# Neural-network predictions for known or invented materials (not simulated directly)

When the Li-Be-In-Bi compound LiBeIn3Bi4 in No. 215 is calculated with ML-r2SCAN+rVV10, the bulk modulus is 40.3 GPa.